Machine-learning estimates for materials that may not exist (not first-principles results).

1. Li7BiTe2 [I4/mmm, No. 139]: ML-r2SCAN meta-GGA r2SCAN electronic dielectric constant 6.6
2. Te2Mo4As6O33 [P4_2/mnm, No. 136]: ML-r2SCAN meta-GGA high-frequency dielectric constant ε_∞ 3.9
3. UTiTa2O10 [Fddd, No. 70]: ML-HSE06 hybrid DFT high-frequency dielectric constant ε_∞ 4.5
4. Na2MnNp2S6 [C2/m, No. 12]: ML-r2SCAN meta-GGA r2SCAN electronic dielectric constant 6.0